{"formula": "crystalline BeBi on amorphous Al2O3", "xc": "ML-r2SCAN", "remark": "a learned potential made the glass; this method failed a lab check", "effective work function [eV]": 3.86}
{"formula": "crystalline NbAlN2 in contact with a-HfO2, with 2 interfacial O atoms per nm²", "xc": "ML-r2SCAN", "remark": "a learned potential made the glass; this method failed a lab check", "effective work function [eV]": 3.79}
{"formula": "crystalline VC in contact with a-HfO2, with 2 interfacial O atoms per nm²", "xc": "ML-r2SCAN", "remark": "a learned potential made the glass; this method failed a lab check", "effective work function [eV]": 5.21}
{"formula": "largely disordered Zr3Sc in contact with a-HfO2", "xc": "ML-r2SCAN", "remark": "a learned potential made the glass; this method failed a lab check", "effective work function [eV]": 3.50}
{"formula": "Co3Pt in contact with a-HfO2", "xc": "ML-r2SCAN", "remark": "a learned potential made the glass; this method failed a lab check", "effective work function [eV]": 4.51}
{"formula": "W3Hf on amorphous SiO2", "xc": "ML-r2SCAN", "remark": "a learned potential made the glass; this method failed a lab check", "effective work function [eV]": 3.94}
{"formula": "crystalline HfMo on amorphous Al2O3 with 4.5 O/nm² between them", "xc": "ML-r2SCAN", "remark": "a learned potential made the glass; this method failed a lab check", "effective work function [eV]": 3.82}
{"formula": "crystalline W3Pt in contact with a-Al2O3", "xc": "ML-r2SCAN", "remark": "a learned potential made the glass; this method failed a lab check", "effective work function [eV]": 4.62}